{"compound": "magnesium telluride (MgTe)", "space_group": "P63mc", "system": "vacancy on the Mg sublattice", "method": "ML-PBE0", "remark": "further charges may be stable", "acceptor level (0/-) above E_v [eV]": 1.16}
{"compound": "KCa4(BO3)3", "space_group": "Ama2", "system": "F substituting for O", "method": "ML-DFT-HSE06", "remark": "further charges may be stable", "acceptor level (0/-) above E_v [eV]": 5.31}
{"compound": "Sr2Bi2O2Se3", "space_group": "C2/m", "system": "Pb substituting for Bi", "method": "ML-DFT-HSE06", "remark": "further charges may be stable", "acceptor level (0/-) above E_v [eV]": 0.02}
{"compound": "oxygen (O)", "space_group": "Fd-3m", "system": "N substitutional", "method": "ML-r²SCAN with HSE06 band edges", "remark": "further charges may be stable", "acceptor level (0/-) above E_v [eV]": 2.82}